Machine-learning estimates for real and hypothetical materials.

At the ML-r2SCAN level, K2NiS2 in Immm shows an isotope-pure κph at T = 300 K, averaged over directions (BTE, r2SCAN) of 4.5 W/mK. According to ML-r2SCAN, monoclinic Ti₂Er₂O₇ in P2/c (at 300 K) has a lattice thermal conductivity κ_pure of isotopically pure material of 4.2 W/mK. According to ML-r²SCAN+rVV10, triclinic C₈H₃Cl₃N₂O₂ in P1̄ (at 300 K) has a lattice thermal conductivity κ_pure of isotopically pure material of 1.69 W/mK. According to ML-r²SCAN+rVV10, rhombohedral Ba₂SbAt in R3̄m (at 300 K) has a lattice thermal conductivity κ_pure of isotopically pure material of 1.43 W/mK. At the ML-r²SCAN+rVV10 level, trigonal ordered KIn₂Ge₀.₅Si₀.₅As in P3m1 (temperature: 300) shows an isotope-pure κph at T = 300 K, averaged over directions (BTE, r2SCAN) of 2.97 W/mK. At the ML-r2SCAN level, K4RuO4 in I4/m (at 300 K) shows a lattice thermal conductivity κ_pure of isotopically pure material of 2.07 W/mK. According to ML-r2SCAN, cubic RuTaAs in F4̄3m has an isotope-pure κph at T = 300 K, averaged over directions (BTE, r2SCAN) of 28.3 W/mK. At the ML-r²SCAN+U level, tetragonal NiBi₂F₆ in P4₂/mnm (at 300 K) shows a lattice thermal conductivity κ_pure of isotopically pure material of 1.54 W/mK. According to ML-r²SCAN+U, orthorhombic Mo₂Al₃Y₃O₁₂ in Pmn2₁ (at 300 K) has a lattice thermal conductivity κ_pure of isotopically pure material of 4.9 W/mK. According to ML-r2SCAN, rhombohedral MgSrSe₂ in R3̄m (at 300 K) has a lattice thermal conductivity κ_pure of isotopically pure material of 3.4 W/mK. According to ML-r²SCAN+rVV10, monoclinic CsBSe₂ in C2/c (temperature: 300) has an isotope-pure κph at T = 300 K, averaged over directions (BTE, r2SCAN) of 0.79 W/mK. According to ML-r²SCAN+rVV10, rhombohedral TaTiPbKO₆ in R3m (temperature: 300) has an isotope-pure κph at T = 300 K, averaged over directions (BTE, r2SCAN) of 2.59 W/mK. According to ML-r2SCAN, tetragonal CdGeB₂O₆ in P4/nnc (temperature: 300) has an isotope-pure κph at T = 300 K, averaged over directions (BTE, r2SCAN) of 11.0 W/mK. At the ML-r2SCAN level, rhombohedral TiIn₂MgO₆ in R3 (at 300 K) shows a lattice thermal conductivity κ_pure of isotopically pure material of 8.2 W/mK. According to ML-r2SCAN, Ga3GeCN3 in Pm has an isotope-pure κph at T = 300 K, averaged over directions (BTE, r2SCAN) of 152 W/mK. At the ML-r²SCAN+rVV10 level, monoclinic PdSr₃Ba₃S₅ in Pm (at 300 K) shows a lattice thermal conductivity κ_pure of isotopically pure material of 3.19 W/mK. According to ML-r2SCAN, orthorhombic AlHgSbTe in Pmc2₁ (temperature: 300) has an isotope-pure κph at T = 300 K, averaged over directions (BTE, r2SCAN) of 1.26 W/mK. According to ML-r²SCAN+rVV10, BaCdGeS4 in Fdd2 (at 300 K) has a lattice thermal conductivity κ_pure of isotopically pure material of 1.07 W/mK. According to ML-r2SCAN, LaVO4 in I41/amd has an isotope-pure κph at T = 300 K, averaged over directions (BTE, r2SCAN) of 7.6 W/mK. At the ML-r2SCAN level, Sr2ZnAlO4F in Fmmm shows an isotope-pure κph at T = 300 K, averaged over directions (BTE, r2SCAN) of 2.13 W/mK. According to ML-r²SCAN+rVV10, triclinic ordered Zn₀.₂₅Cd₀.₂₅Hg₀.₅Se₀.₅S₀.₅ in P1̄ (at 300 K) has a lattice thermal conductivity κ_pure of isotopically pure material of 0.56 W/mK. According to ML-r2SCAN, orthorhombic AlLaSr₂S₅ in Cmc2₁ (at 300 K) has a lattice thermal conductivity κ_pure of isotopically pure material of 1.76 W/mK. At the ML-r2SCAN level, tetragonal ordered Ti₀.₅Hf₀.₅O₂ in I4₁md (temperature: 300) shows an isotope-pure κph at T = 300 K, averaged over directions (BTE, r2SCAN) of 4.0 W/mK. According to ML-r2SCAN, rhombohedral B₂O₃ in R3̄c (temperature: 300) has an isotope-pure κph at T = 300 K, averaged over directions (BTE, r2SCAN) of 25.6 W/mK. According to ML-r²SCAN+rVV10, hexagonal GeOS in P6̄ (at 300 K) has a lattice thermal conductivity κ_pure of isotopically pure material of 7.5 W/mK. At the ML-r²SCAN+rVV10 level, rhombohedral CsGe₇P₁₅ in R3m (temperature: 300) shows an isotope-pure κph at T = 300 K, averaged over directions (BTE, r2SCAN) of 6.7 W/mK. According to ML-r2SCAN, monoclinic Mg₅Si₂N₆ in C2/m has an isotope-pure κph at T = 300 K, averaged over directions (BTE, r2SCAN) of 4.6 W/mK. According to ML-r2SCAN, CaTb2S4 in Pnma has an isotope-pure κph at T = 300 K, averaged over directions (BTE, r2SCAN) of 2.37 W/mK. At the ML-r2SCAN level, orthorhombic BaCuAsO₄F in P2₁2₁2 (at 300 K) shows a lattice thermal conductivity κ_pure of isotopically pure material of 1.49 W/mK. At the ML-r2SCAN level, orthorhombic InAsTe₃ in Cmc2₁ shows an isotope-pure κph at T = 300 K, averaged over directions (BTE, r2SCAN) of 1.12 W/mK. According to ML-r2SCAN, Mg3HgS4 in I-42m (temperature: 300) has an isotope-pure κph at T = 300 K, averaged over directions (BTE, r2SCAN) of 4.2 W/mK. According to ML-r²SCAN+U, triclinic Mn₄O₇S in P1 (at 300 K) has a lattice thermal conductivity κ_pure of isotopically pure material of 2.13 W/mK.